ML estimates for known or invented materials (not first-principles results):

Compound & Symmetry & Functional & E$_{coh}$ [eV per atom] \\
\hline
Pd$_5$MnGdSi & Pmm2 & ML-r²SCAN & 4.8 \\
Ni$_5$As$_3$P$_4$Ru$_3$ & Immm & ML-r²SCAN & 4.7 \\
TlAl$_5$Sb$_6$ & P31m & ML-r2SCAN+rVV10 & 3.3 \\
C16H32In2As4 & P-1 & ML-r2SCAN+rVV10 & 4.1 \\
FrRb$_2$MgF$_5$ & Immm & ML-r²SCAN & 4.2 \\
Li$_4$O(O$_2$) & C2/m & ML-r²SCAN & 3.8 \\
Rb3P & P63/mmc & ML-r²SCAN & 1.7 \\
LaIr6GeSb3 & P-6m2 & ML-r²SCAN & 5.7 \\
NaZn$_{16}$Ag$_7$Se$_2$ & C2/m & ML-r²SCAN & 2.0 \\
ZnI$_2$ & Ibam & ML-r2SCAN+rVV10 & 2.1 \\
Ni$_{27}$SeSi$_{26}$ & Pm$\bar{3}$m & ML-r²SCAN & 4.9 \\
Ti$_{17}$V$_2$B$_{27}$Pt$_6$ & I4/mmm & ML-r²SCAN & 6.6 \\
Co3Al2 & Pnma & ML-r²SCAN & 4.6 \\
ScGa2N3 & Ima2 & ML-r²SCAN & 5.0 \\
Cs$_2$RbInBr$_6$ & P2$_1$/c & ML-r2SCAN+rVV10 & 3.0 \\
HfCu4Al8 & Cmm2 & ML-r²SCAN & 4.1 \\
Sr6Ge2IBr3 & C2/m & ML-r2SCAN+rVV10 & 3.6 \\
ZnAg$_4$ & Immm & ML-r²SCAN & 2.5 \\
Sr4Hf2Nb9Fe10As11S4 & I-4m2 & ML-r²SCAN & 5.0 \\
Mg$_4$SnBi$_4$ & Fd$\bar{3}$m & ML-r²SCAN & 2.2 \\
Ca$_3$Y$_2$P$_4$ & R3 & ML-r²SCAN & 4.6 \\
Mg$_3$AlAgSb$_2$Se$_4$S$_4$ & P$\bar{1}$ & ML-r2SCAN+rVV10 & 3.7 \\
Sc$_2$Ge & I4/mmm & ML-r²SCAN & 4.7 \\
Mn2PO7 & P21/m & ML-r2SCAN+rVV10 & 5.1 \\
BaNi$_2$Si & Cmcm & ML-r²SCAN & 4.5 \\
LaInAg & Cmcm & ML-r²SCAN & 3.5 \\
TeI$_3$ & C2/m & ML-r2SCAN+rVV10 & 1.8 \\
CaYFe$_3$Ru & P$\bar{3}$m1 & ML-r²SCAN & 4.4 \\
SrLaGaAgPb16 & Cmmm & ML-r²SCAN & 2.9 \\
In$_3$SbS$_2$ & Cmc2$_1$ & ML-r2SCAN+rVV10 & 3.2 \\
La$_2$HSc$_4$ & Pnma & ML-r²SCAN & 4.0 \\
ordered Hf$_{0.75}$Ti$_{0.25}$Si & Pm & ML-r²SCAN & 6.1 \\